Machine-learning estimates, not calculations

Task: estimate the surrogate HSE06 result for a complex of scandium on the carbon site and interstitial carbon in 4H-SiC.
Answer: charge-conserving binding energy for Sc_C(0) + C_i(0) → Sc_C–C_i(0) 2.16 eV

Q: What does estimated HSE06 give for interstitial lithium beside an yttrium atom occupying a hafnium site in monoclinic HfO2 (space group P21/c)?
A: The binding energy for Y_Hf(-1) + Li_i(+1) → Y_Hf–Li_i(0) is 0.32 eV.